ML-r2SCAN+rVV10 gives glassy Ta₀.₄₅Si₀.₃₆Al₀.₁₉O₂.₁₃ (remark: a learned potential made the glass) a density of 4.9 g/cm^3.

ML-r²SCAN gives melt-quenched amorphous Co₀.₈₁Sr₀.₁₃B₀.₀₆ (remark: a learned potential made the glass) a density of 7.0 g/cm^3.

ML-r2SCAN+rVV10 gives amorphous Sn69Ga18In13 oxide (remark: a learned potential made the glass) a density of 6.5 g/cm^3.

ML-r2SCAN+rVV10 gives amorphous Zr64Hf36 oxynitride with 50% N (remark: a learned potential made the glass) a density of 7.2 g/cm^3.

ML-r2SCAN+rVV10 gives glassy Ta₀.₆₁Ti₀.₁₇Ba₀.₁₄Nb₀.₀₈O₂.₂₁ (remark: a learned potential made the glass) a density of 6.6 g/cm^3.

ML-r²SCAN gives glassy B₀.₇₈Nb₀.₁₁Sc₀.₁₁ (remark: a learned potential made the glass) a density of 5.0 g/cm^3.

ML-r2SCAN+rVV10 predicts that amorphous 46.5TiO₂-37.2HfO₂-16.3Al₂O₃ (mol%) (remark: a learned potential made the glass) has a density of 5.8 g/cm^3.

ML-r²SCAN gives melt-quenched amorphous Mo₀.₅₉La₀.₄₁ (remark: a learned potential made the glass) a density of 7.8 g/cm^3.

ML-r2SCAN+rVV10 predicts that glassy B₀.₆₈Mg₀.₂₃Ti₀.₀₉O₁.₄₃ (remark: a learned potential made the glass) has a density of 2.4 g/cm^3.

ML-r2SCAN+rVV10 gives glassy Zr₀.₄₉S₀.₃₇Te₀.₁₄ (remark: a learned potential made the glass) a density of 5.6 g/cm^3.

ML-r2SCAN+rVV10 predicts that glassy Nb₀.₄₃Al₀.₄Zn₀.₁₇O₁.₈₅ (remark: a learned potential made the glass) has a density of 4.3 g/cm^3.

ML-r2SCAN+rVV10 predicts that glassy Si₀.₇₆Al₀.₁₆Ti₀.₀₈O₁.₉₂ (remark: a learned potential made the glass) has a density of 2.4 g/cm^3.

ML-r2SCAN+rVV10 gives glassy Ca₀.₄₂Hf₀.₃₂Ge₀.₂₆O₁.₅₈ (remark: a learned potential made the glass) a density of 5.5 g/cm^3.

ML-r2SCAN+rVV10 predicts that amorphous Hf64Ta23Mn13 oxide (remark: a learned potential made the glass) has a density of 8.3 g/cm^3.

ML-r²SCAN gives melt-quenched amorphous Zr₀.₅₈Ta₀.₂₆B₀.₁₆ (remark: a learned potential made the glass) a density of 8.8 g/cm^3.

ML-r2SCAN+rVV10 gives glassy Si₀.₉₇Ca₀.₀₃O₁.₉₇ (remark: a learned potential made the glass) a density of 2.2 g/cm^3.

ML-r2SCAN+rVV10 gives glassy aluminum hafnium zirconium yttrium oxynitride (Al₀.₅₄Hf₀.₂₄Zr₀.₁₇Y₀.₀₅O₀.₇₄₉N₀.₆₃₈) (remark: a learned potential made the glass) a density of 5.6 g/cm^3.

ML-r2SCAN+rVV10 gives amorphous Sb24Se37Te39 (remark: a learned potential made the glass) a density of 5.5 g/cm^3.

ML-r²SCAN predicts that melt-quenched amorphous W₀.₇₂B₀.₁₇Nb₀.₁₁ (remark: a learned potential made the glass) has a density of 16.1 g/cm^3.

ML-r2SCAN+rVV10 predicts that glassy silicon zirconium oxynitride (Si₀.₉₃Zr₀.₀₇ON₀.₆₆₇) (remark: a learned potential made the glass) has a density of 2.8 g/cm^3.

ML-r²SCAN predicts that melt-quenched amorphous Co₀.₆₇Pb₀.₁₃B₀.₁₁Fe₀.₀₉ (remark: a learned potential made the glass) has a density of 9.1 g/cm^3.

ML-r²SCAN gives melt-quenched amorphous Fe₀.₆₄Si₀.₂Nb₀.₁₁B₀.₀₅ (remark: a learned potential made the glass) a density of 7.1 g/cm^3.

ML-r2SCAN+rVV10 gives amorphous In72Mg22W6 oxide (remark: a learned potential made the glass) a density of 6.4 g/cm^3.

ML-r2SCAN+rVV10 predicts that amorphous Se45Ga40Zr15 oxide (remark: a learned potential made the glass) has a density of 4.5 g/cm^3.

ML-r2SCAN+rVV10 gives amorphous Ir52Si48 oxynitride with 8% N (remark: a learned potential made the glass) a density of 5.6 g/cm^3.

ML-r2SCAN+rVV10 predicts that glassy Al₀.₄₉Hf₀.₂₉Zr₀.₂₂O₁.₇₅ (remark: a learned potential made the glass) has a density of 5.9 g/cm^3.

ML-r²SCAN predicts that melt-quenched amorphous Fe₀.₄₇B₀.₂₉Zr₀.₁₆Ga₀.₀₈ (remark: a learned potential made the glass) has a density of 6.9 g/cm^3.

ML-r2SCAN+rVV10 predicts that amorphous Se93Ca7 oxide (remark: a learned potential made the glass) has a density of 4.1 g/cm^3.

ML-r²SCAN gives melt-quenched amorphous Zr-W (50 at.% W, balance Zr) (remark: a learned potential made the glass) a density of 11.7 g/cm^3.

ML-r2SCAN+rVV10 gives amorphous Si68Ge22Co10 oxide (remark: a learned potential made the glass) a density of 2.7 g/cm^3.

ML-r²SCAN gives glassy Fe₀.₇₂B₀.₂N₀.₀₈ (remark: a learned potential made the glass) a density of 7.1 g/cm^3.

ML-r2SCAN+rVV10 predicts that glassy Se₀.₆₆As₀.₁₈Te₀.₁₆ (remark: a learned potential made the glass) has a density of 4.6 g/cm^3.